ML estimates for possibly hypothetical materials (not calculations):

Within ML-r2SCAN shifted to the HSE06 gap, lithium cesium bismuth fluoride (Li₂CsBiF₆) (space group R3) is found to have a refractive index in the long-wavelength limit of 1.559.
Within ML-r2SCAN+rVV10 shifted to the HSE06 gap, C₂₈H₂₆Fe₂N₆S₄ (space group P-1) is found to have a refractive index in the long-wavelength limit of 1.86.
C₁₄H₁₈BrNOSe (space group P2₁) was studied in ML-r2SCAN+rVV10 shifted to the HSE06 gap, where its refractive index in the long-wavelength limit equals 1.78.
Within ML-r2SCAN+rVV10 shifted to the HSE06 gap, thallium lanthanum holmium sulfide (Tl₂LaHoS₄) (space group P2/m) is found to have a refractive index in the long-wavelength limit of 2.55.
Within ML-r2SCAN shifted to the HSE06 gap, barium lanthanum tantalum oxide (Ba₂LaTaO₆) (space group Fm-3m) is found to have a refractive index in the long-wavelength limit of 2.01.
scandium nickel molybdenum oxide (Sc₆Ni₁₆Mo₂O₃₅) (space group P-1) was studied in ML-r2SCAN+U shifted to the HSE06 gap, where its refractive index in the long-wavelength limit equals 2.40.
Ag₄Na₆RbCsAs₄ (space group Pm) was studied in ML-r2SCAN+rVV10 shifted to the HSE06 gap, where its refractive index in the long-wavelength limit equals 2.89.
AcHfMn₂O₈ (space group C2) was studied in ML-r2SCAN+U shifted to the HSE06 gap, where its refractive index in the long-wavelength limit equals 2.28.
Within ML-r2SCAN+rVV10 shifted to the HSE06 gap, cesium thallium palladium chloride (Cs₂Tl₂PdCl₆) (space group C2/m) is found to have a refractive index in the long-wavelength limit of 1.84.
C₁₆H₁₇AsO₅ (space group P-1) was studied in ML-r2SCAN+rVV10 shifted to the HSE06 gap, where its refractive index in the long-wavelength limit equals 1.75.
Within ML-r2SCAN shifted to the HSE06 gap, Na4Sc3AsS8 (space group R-3m) is found to have a refractive index in the long-wavelength limit of 2.58.
Within ML-r2SCAN shifted to the HSE06 gap, Li₂GeSe₂S (space group Cmc2₁) is found to have a refractive index in the long-wavelength limit of 2.26.
Within ML-r2SCAN+U shifted to the HSE06 gap, FeAs₃O₉ (space group Pccn) is found to have a refractive index in the long-wavelength limit of 1.76.
Within ML-r2SCAN shifted to the HSE06 gap, strontium zinc oxide (SrZnO₂) (space group Pnma) is found to have a refractive index in the long-wavelength limit of 1.90.
AuBI₄ (space group I-4) was studied in ML-r2SCAN+rVV10 shifted to the HSE06 gap, where its refractive index in the long-wavelength limit equals 2.29.
As₂Br₅Cl₅ (space group Pa-3) was studied in ML-r2SCAN+rVV10 shifted to the HSE06 gap, where its refractive index in the long-wavelength limit equals 2.03.
Within ML-r2SCAN shifted to the HSE06 gap, potassium lutetium magnesium sulfide (KLuMg₆S₈) (space group P-3m1) is found to have a refractive index in the long-wavelength limit of 2.06.
Within ML-r2SCAN+U+rVV10 shifted to the HSE06 gap, Fe₂PoAsCl₁₂ (space group P-42₁m) is found to have a refractive index in the long-wavelength limit of 2.09.
ZnLi₂SiO₄ (space group C2/c) was studied in ML-r2SCAN shifted to the HSE06 gap, where its refractive index in the long-wavelength limit equals 1.64.
CuCaP₄S₁₂ (space group C2/c) was studied in ML-r2SCAN shifted to the HSE06 gap, where its refractive index in the long-wavelength limit equals 2.30.
Within ML-r2SCAN+rVV10 shifted to the HSE06 gap, Rb₂TeSe₂ (space group Cmc2₁) is found to have a refractive index in the long-wavelength limit of 2.59.
RbBIF₄ (space group C2/m) was studied in ML-r2SCAN+rVV10 shifted to the HSE06 gap, where its refractive index in the long-wavelength limit equals 1.67.
cesium holmium iron oxide (Cs₂HoFeO₄) (space group I-4) was studied in ML-r2SCAN+U shifted to the HSE06 gap, where its refractive index in the long-wavelength limit equals 1.81.
Within ML-r2SCAN+U+rVV10 shifted to the HSE06 gap, Rb3Tl3VBr8 (space group P-1) is found to have a refractive index in the long-wavelength limit of 1.86.
Within ML-r2SCAN+rVV10 shifted to the HSE06 gap, O₂₇H₃₄N₆RuMg₃ (space group R3) is found to have a refractive index in the long-wavelength limit of 1.61.
Within ML-r2SCAN shifted to the HSE06 gap, BaP₂C₂ (space group I4/mcm) is found to have a refractive index in the long-wavelength limit of 2.48.
Tl2CeBiTe4 (space group P2/m) was studied in ML-r2SCAN+rVV10 shifted to the HSE06 gap, where its refractive index in the long-wavelength limit equals 3.55.
Within ML-r2SCAN shifted to the HSE06 gap, CuTiF6 (space group C2/c) is found to have a refractive index in the long-wavelength limit of 1.563.
Within ML-r2SCAN+rVV10 shifted to the HSE06 gap, Cs₃TaO₅ (space group Pnma) is found to have a refractive index in the long-wavelength limit of 1.70.
SrCuP4O12 (space group C2/c) was studied in ML-r2SCAN shifted to the HSE06 gap, where its refractive index in the long-wavelength limit equals 1.559.
Within ML-r2SCAN shifted to the HSE06 gap, calcium titanium oxide (CaTiO₃) (space group R-3c) is found to have a refractive index in the long-wavelength limit of 2.24.
Sn3MoAs2O9 (space group C2/m) was studied in ML-r2SCAN shifted to the HSE06 gap, where its refractive index in the long-wavelength limit equals 2.28.